# A fitted model's guesses for known or invented materials (not first-principles results)

double-layer NbReTe4 by ML-r²SCAN+rVV10 (remark: this method failed a lab check) → separation work 0.35 J/m^2
double-layer IrTe3 by ML-r²SCAN+rVV10 (remark: this method failed a lab check) → separation work 0.71 J/m^2
double-layer CaAl2Se6 by ML-r²SCAN+rVV10 (remark: this method failed a lab check) → separation work 0.28 J/m^2
double-layer Cd2Tl2Se5 by ML-r²SCAN+rVV10 (remark: this method failed a lab check) → separation work 0.34 J/m^2
double-layer TaCo2Te2 by ML-r²SCAN+rVV10 (remark: this method failed a lab check) → separation work 0.38 J/m^2
NbS2Br2 homobilayer (parent space group 12) by ML-r²SCAN+rVV10 (remark: this method failed a lab check) → separation work 0.22 J/m^2
double-layer TlSeI by ML-r²SCAN+rVV10 (remark: this method failed a lab check) → separation work 0.24 J/m^2